Values estimated by a neural network for materials that may not exist (not first-principles results):

ML-DFT (r2SCAN) run on YFe2SiP (I4mm) finished: free-carrier plasma frequency = 2.71 eV
ML-DFT (r2SCAN) run on Mg17AlSi6Sn6B2Rh5 (#99) finished: intraband plasma energy at the r2SCAN level = 3.55 eV
ML-DFT (r2SCAN) run on Zr8Ta9B4C12 (#123) finished: free-carrier plasma frequency = 3.79 eV
ML-r2SCAN+rVV10 run on CuGe2O4 (#111) finished: free-carrier plasma frequency = 2.19 eV
ML-DFT (r2SCAN) run on Ta4AuGaAg2 (P-6m2) finished: free-carrier plasma frequency = 4.02 eV
ML-DFT (r2SCAN) run on Ta3Zr13 (#38) finished: free-carrier plasma frequency = 3.61 eV
ML-DFT (r2SCAN) run on Zr3Zn2Ga (#12) finished: free-carrier plasma frequency = 2.61 eV
ML-DFT (r2SCAN) run on Y2Sc2Ni2B13 (Cmcm) finished: free-carrier plasma frequency = 2.63 eV
ML-DFT (r2SCAN) run on Sr3Ge5 (P63/mmc) finished: free-carrier plasma frequency = 2.64 eV
ML-DFT (r2SCAN) run on V2Ni6Pd (#12) finished: free-carrier plasma frequency = 2.73 eV
ML-DFT (r2SCAN) run on Mg4U3Mn2S3 (#166) finished: free-carrier plasma frequency = 1.92 eV
ML-DFT (r2SCAN) run on Ce3Sr3Zn4 (#38) finished: free-carrier plasma frequency = 1.61 eV
ML-DFT (r2SCAN) run on W6FeGa2 (#189) finished: free-carrier plasma frequency = 3.30 eV
ML-DFT (r2SCAN) run on CaNiAsSb (#129) finished: free-carrier plasma frequency = 4.84 eV
ML-DFT (r2SCAN) run on Mg6InSn2 (#71) finished: free-carrier plasma frequency = 4.12 eV
ML-DFT (r2SCAN) run on Y4Pd15Sb (#123) finished: free-carrier plasma frequency = 3.24 eV